Machine-learning estimates, not calculations

Formula  Theory  Remark  W_sep [J/m^2]
Fm-3m Co2MnSi(110) on F-43m ZnSe(110)  ML-r2SCAN+rVV10  this method failed a lab check: work of separation  1.55
film of TiNiSn(100) on CoAl2O4(100)  ML-r2SCAN+rVV10  -  2.79
Fm-3m Co2MnAl(100) on Pm-3m HoMg(100)  ML-r2SCAN+rVV10  -  3.34
film of NaCl(100) on InS(100)  ML-r2SCAN+rVV10  -  0.23
Pm-3m LaPb3(110) on Cmce Ga(111)  ML-r2SCAN+rVV10  -  1.53
F-43m GaP(111)B on R-3m Bi2GeTe4(0001)  ML-r2SCAN+rVV10  -  0.42
Tl(0001)–RuO2(110) (rutile structure) interface  ML-r2SCAN+rVV10  this method has passed no lab check, and failed one on pairs that react  1.36
film of Ti(10-11) on WP2(010)  ML-r2SCAN+rVV10  -  4.82
Mg(0001)–CaO(110) (rock salt structure) interface  ML-r2SCAN+rVV10  this method failed a lab check: a work of adhesion's change between two substrates  1.32
film of TaSi2(10-10) on PtSe2(0001)  ML-r2SCAN+rVV10  -  1.3
film of Al(100) on Li(111)  ML-r2SCAN+rVV10  -  1.76
film of ThCl4(001) on tetragonal PbTiO3(100)  ML-r2SCAN+rVV10  -  0.57
P42/n Nb3Si(100) on C2/m Ta2Te3(20-1)  ML-r2SCAN+rVV10  -  1.45
I-42d ZnSiAs2(110) on Fm-3m CaF2(110)  ML-r2SCAN+rVV10  -  0.82
Fm-3m Th(110) on I41/amd YPO4(110)  ML-r2SCAN+rVV10  this method failed a lab check: work of separation  1.05
film of In(001) on LaPt2(111)  ML-r2SCAN+rVV10  -  2.26
film of BaSe(100) on Ag2SiS3(001)  ML-r2SCAN+rVV10  -  0.75
film of RuIn3(001) on IrAs3(110)  ML-r2SCAN+rVV10  -  2.04
P-3m1 Ta2C(01-11) on Fd-3m YPt2(110)  ML-r2SCAN+rVV10  -  3.56
film of AcH2(110) on Cr(110)  ML-r2SCAN+rVV10  -  1.77
film of Os(10-10) on HfC(100)  ML-r2SCAN+rVV10  -  3.6
Ni(001)–NiGe(210) (MnP structure) interface  ML-r2SCAN+rVV10  this method has passed no lab check, and failed one on pairs that react  3.32
film of Ti9Se2(010) on InBi(001)  ML-r2SCAN+rVV10  -  1.33
film of NbGa3(001) on ThGe(100)  ML-r2SCAN+rVV10  -  2.28